Zr$_8$Al$_4$Bi$_3$Te$_{21}$ in P$\bar{3}$m1, trigonal by ML-r2SCAN+rVV10 -> formation energy -0.8 eV per atom
amorphous Ge50Mg26Al16Ti8 oxide by ML-r2SCAN+rVV10 (remark: a learned potential made the glass) -> Young's modulus 93 GPa
(10$\bar{1}$1) Hf$_2$Se$_3$ surface in P$\bar{3}$m1, trigonal by ML-DFT (r2SCAN) -> adsorption energy of H by r2SCAN -0.3 eV
amorphous Mg66Si25Ti9 oxide by ML-DFT (r2SCAN) (remark: a learned potential made the glass) -> formation energy -2.9 eV/atom
a-B$_{17.8}$Bi$_{12.3}$W$_{6.2}$O$_{63.7}$ by ML-r2SCAN+rVV10 (remark: a learned potential made the glass) -> Young's modulus 43 GPa
Sn (tin) in I4$_1$/amd, tetragonal, dilute Si impurity by ML-DFT (r2SCAN) -> heat of solution from its element 0.9 eV
BeSnAs2 in I-42d, (110) surface by ML-DFT (r2SCAN) -> adsorption energy of F by r2SCAN -1.1 eV
B2 LiTl(100) grown on cubic SiGe(110) by ML-r2SCAN+rVV10 (remark: this method failed a lab check) -> work of separation 1.7 J/m²
β-Al$_{0.25}$Sc$_{0.25}$Ga$_{1.5}$O$_3$/β-AlGa$_{0.5}$In$_{0.5}$O$_3$ heterojunction, (010) orientation, at the in-plane lattice constant of β-AlGaO$_3$ by an ML model of a dielectric-dependent hybrid with spin–orbit coupling (remark: this method failed a lab check) -> hole barrier from the first layer into the second 0.0 eV
Sn$_2$P$_2$Se$_6$ (tin selenohypodiphosphate) in P2$_1$/c, monoclinic by ML-r2SCAN+rVV10 (remark: without LO-TO splitting) -> highest zone-center phonon 470 cm⁻¹
amorphous Ti50Te50 oxide by ML-DFT (r2SCAN) (remark: a learned potential made the glass) -> static dielectric constant 25
EuH2SiO4 in I-42d by ML-DFT (r2SCAN) -> formation energy -2.4 eV per atom
P6/mmm LaZn5(11-21) on P4/nmm LaOCl(001) by ML-r2SCAN+rVV10 with HSE06 band edges (remark: this method failed a lab check) -> electron barrier 1.3 eV
Mg$_5$TeS$_4$ in I$\bar{4}$, tetragonal by ML-DFT (r2SCAN) -> predicted band gap 3.4 eV
(102) SnGe$_2$Si surface in I$\bar{4}$2d, tetragonal by ML-RPBE -> adsorption energy of H by RPBE -0.4 eV
Tl$_3$F$_4$ in R$\bar{3}$m, rhombohedral by ML-DFT (r2SCAN) -> electron effective mass 1.1 electron masses